Properties predicted by machine learning for known or invented materials.

film of TiN(001) on MgGa2O4(001)
functional: ML-r2SCAN+rVV10
remark: this method failed a lab check
interface separation energy: 1.25 J/m2

film of Pb(001) on α-cristobalite-type SiO2(111)
functional: ML-r2SCAN+rVV10
remark: this method failed a lab check
interface separation energy: 0.37 J/m2

film of Al(111) on S-terminated Ti2SC(0001)
functional: ML-r2SCAN+rVV10
remark: this method failed a lab check
interface separation energy: 1.62 J/m2

film of Os(0001) on IrO2(100)
functional: ML-r2SCAN+rVV10
remark: this method failed a lab check
interface separation energy: 3.37 J/m2

film of Ru(0001) on PbF2(111)
functional: ML-r2SCAN+rVV10
remark: this method failed a lab check
interface separation energy: 0.93 J/m2

film of Zn(0001) on CaTiO3(100)
functional: ML-r2SCAN+rVV10
remark: this method failed a lab check
interface separation energy: 0.64 J/m2

film of Tl(0001) on Ti2N(111)
functional: ML-r2SCAN+rVV10
remark: this method failed a lab check
interface separation energy: 1.42 J/m2

film of Pb(001) on Ta3N5(011)
functional: ML-r2SCAN+rVV10
remark: this method failed a lab check
interface separation energy: 0.60 J/m2

film of Ca(111) on KTaO3(110)
functional: ML-r2SCAN+rVV10
remark: this method failed a lab check
interface separation energy: 1.75 J/m2

film of Hf(0001) on SrMoO4(001)
functional: ML-r2SCAN+rVV10
remark: this method failed a lab check
interface separation energy: 2.55 J/m2

film of Pd(001) on ZrC(110)
functional: ML-r2SCAN+rVV10
remark: this method failed a lab check
interface separation energy: 4.43 J/m2

CuZn(110) on V2C(111) (ζ-Fe2N structure)
functional: ML-r2SCAN+rVV10
remark: this method failed a lab check
interface separation energy: 2.99 J/m2

film of Cr(110) on MoSi2(001)
functional: ML-r2SCAN+rVV10
remark: this method failed a lab check
interface separation energy: 4.22 J/m2

film of Nb(110) on Ta2O5(111)
functional: ML-r2SCAN+rVV10
remark: this method failed a lab check
interface separation energy: 2.22 J/m2

film of W(110) on TeO2(101)
functional: ML-r2SCAN+rVV10
remark: this method failed a lab check
interface separation energy: 2.99 J/m2

Ni(001) on ZnTiO3(0001) (ilmenite structure)
functional: ML-r2SCAN+rVV10
remark: this method failed a lab check
interface separation energy: 1.49 J/m2